Estimates, from a fitted model

Columns: ML-estimated ion-clamped dielectric constant; ML-estimated bandgap [eV]
Pb0.42Sn0.58Se: 26.9, 0.21
Hf1 O3 Y1: 4.43, 2.97
Ge2 S1 Sb2 Te4: 32.2, 0.65
Br1 O4 Sb3: 4.97, 2.90
Mg0.92Fe0.08O: 3.10, 4.45
ZnSb4Si2Hg: 15.2, 0.73
Si3(NdO3)4: 3.54, 6.22
O4 Sb1 Tb1: 3.81, 4.09
Pb1.83Mg0.13Ta1.87O6.39: 5.6, 3.62
P2 Sr2 Zn1: 7.8, 1.68
Cs0.98Na0.02F: 2.17, 9.74
Ba2 Co12 Mg2 O22: 5.5, 1.24
Ti0.69Cd0.31O2 (#137): 5.3, 3.05
InNi2SbTe6: 19.7, 0.30
Co2 Mo3 S8: 14.6, 0.66
Fe3 Ga6 O14 Si1: 3.55, 3.02